{"formula": "a-Ta2O5–ZnO–B2O3 (57.3 mol% Ta2O5, 38.7 mol% ZnO, 4 mol% B2O3)", "xc": "ML-r2SCAN+rVV10", "remark": "a learned potential made the glass", "energy of formation [eV atom⁻¹]": -2.78}
{"formula": "a-Al0.79Zr0.21O1.13N0.32", "xc": "ML-r2SCAN+rVV10", "remark": "a learned potential made the glass", "mass density [g/cm³]": 3.75}
{"formula": "HfNi2Ga deposited on CdTe(001)", "xc": "ML-DFT-r2SCAN", "interfacial energy σ [J/m2]": 0.54}
{"formula": "PtCoHf", "sg": "P4/nmm", "xc": "ML-DFT-r2SCAN", "bulk modulus [GPa]": 185}
{"formula": "crystalline Ir3Sc/amorphous ZrO2 interface, interfacial oxygen 4.5 nm⁻²", "xc": "ML-DFT-r2SCAN", "remark": "a learned potential made the glass", "rigid work of separation [J/m2]": 3.96}
{"formula": "Ga4ZnSb4Se", "sg": "R3m", "xc": "ML-r2SCAN and r2SCAN+rVV10", "static k value": 15.0}
{"formula": "trigonal Ti3O(0001) on top of tetragonal PbTiO3(100)", "xc": "ML-r2SCAN+rVV10", "remark": "this method failed a lab check", "ideal work of separation (W_sep) [J/m2]": 3.28}
{"formula": "(100) Rb2SeI6 surface", "sg": "P4/mnc", "case": "from the bulk band edges", "xc": "ML-r2SCAN+rVV10", "E_vac − E_VBM [eV]": 6.23}
{"formula": "(111) SnBa2S4 surface", "sg": "Pbam", "case": "from the bulk band edges", "xc": "ML-DFT-r2SCAN", "E_vac − E_VBM [eV]": 4.59}
{"formula": "CdSe", "sg": "P63mc", "case": "In on Cd's site", "xc": "ML-DFT-HSE06", "remark": "further charges may be stable", "(+/0) defect level above the top of the valence band [eV]": 1.58}
{"formula": "Na₄AlC₂N₁₃", "sg": "Pa3̄, #205", "case": "substitutional Mn impurity at the C site, in the growth that favours it most", "xc": "ML-r2SCAN with HSE06 band edges", "remark": "further charges may be stable", "formation energy for E_F in the middle of the band gap [eV]": 2.14}
{"formula": "SnNiY2O6", "sg": "P2_1/c", "xc": "ML-r2SCAN+U", "effective mass of holes [mₑ]": 2.51}
{"formula": "β-Ga2O3/β-(AlxGa1−x)2O3 (x = 0.125) heterojunction on β-Al1.25In0.5Ga0.25O3(−201)", "xc": "an ML model of a dielectric-dependent hybrid+SOC", "remark": "this method failed a lab check", "ΔE_c (β-Al0.25Ga1.75O3 relative to β-Ga2O3) [eV]": 0.17}
{"formula": "Pt7Eu3B2", "sg": "R-3m", "xc": "ML-DFT-r2SCAN", "ħω_p [eV]": 2.62}
{"formula": "(120) ordered GaSb0.5P0.5 surface", "sg": "Pmn2_1", "xc": "ML-r2SCAN+rVV10", "E_vac − E_VBM [eV]": 4.93}
{"formula": "Zn(0001)/SrHfO3(001)", "xc": "ML-r2SCAN+rVV10", "remark": "this method failed a lab check", "separation work [J/m2]": 0.83}
{"formula": "Fm-3m CeO2(110) on P42/mnm CoF2(100)", "xc": "ML-r2SCAN+rVV10 with HSE06 band edges", "ΔE_v (CeO2 relative to CoF2) [eV]": 0.04}
{"formula": "a-Hf0.54Zr0.38La0.08O1.26N0.47", "xc": "ML-r2SCAN+rVV10", "remark": "a learned potential made the glass", "energy of formation [eV atom⁻¹]": -3.14}
{"formula": "Ru(0001) on Sc-ended ScB2(0001) (aluminium diboride structure)", "xc": "ML-r2SCAN+rVV10", "remark": "this method failed a lab check", "separation work [J/m2]": 4.64}
{"formula": "ScMn2BiO6", "sg": "R3", "xc": "ML-r2SCAN+U", "shear modulus G [GPa]": 63}
{"formula": "ordered Cs0.5Na0.5InTe2", "sg": "P4/mcc", "xc": "ML-r2SCAN+rVV10", "bulk modulus [GPa]": 20.9}
{"formula": "(11-1) H15C12SIN4 surface", "sg": "P2_1", "xc": "ML-r2SCAN+rVV10", "E_vac − E_VBM [eV]": 5.34}
{"formula": "ordered GaSb0.5As0.5", "sg": "I2_12_12_1", "case": "In_Ga center, in the growth that favours it most", "xc": "ML-r2SCAN+rVV10 with HSE06 band edges", "remark": "further charges may be stable", "formation energy for E_F in the middle of the band gap [eV]": 0.15}
{"formula": "Mg3ZnO4", "sg": "Pm-3m", "case": "(110) surface, from the bulk band edges", "xc": "ML-DFT-r2SCAN", "E_vac − E_VBM [eV]": 4.84}